Rough figures, taken from calculations and perturbed at random

When a Ga_Si substitution paired with a carbon interstitial in 4H-SiC is calculated with approximate HSE06, the pair binding energy at total charge 0 is 1.17 eV. When a complex of carbon on the gallium site and an extra, interstitial nitrogen atom in wurtzite GaN (P63mc) is calculated with approximate HSE06, the binding energy of the 0 complex is 3.42 eV.